Surrogate-model predictions

Crystal & Method & Work of separation per unit area [J/m^2] \\
\hline
C40 TaGe$_2$(0001)/fluorite-type NiSi$_2$(111) interface & estimated r2SCAN+rVV10 & 2.35 \\
cubic TiRu(111)/cubic CoSi$_2$(111) interface & estimated r2SCAN+rVV10 & 4.19 \\